Rough figures, taken from calculations and perturbed at random

[approximate DFT-HSE06] periclase (MgO), Li-N pair (Li(Mg)–N(O)): binding energy (positive if they attract) (between neutral defects) = 1.56 eV
[approximate DFT-HSE06] rhombohedral LaAlO3 (R-3c), Si on Al's site next to a vacancy of La: transition level above valence band (-1/-2) = 0.94 eV
[approximate DFT-HSE06] monoclinic HfO2 (P21/c), N on O's site next to interstitial Cu (remark: the host may rearrange around N_O–Cu_i(+6); N_O–Cu_i(+6) may not be converged; N_O–Cu_i(+5) may not be converged): transition level above valence band (+6/+5) = 0.94 eV
[approximate DFT-HSE06] alpha-Al₂O₃, C-Ga pair (C(Al)–Ga(Al)): binding energy (positive if they attract) (C_Al(+3) + Ga_Al(0) → C_Al–Ga_Al(+3)) = 0.57 eV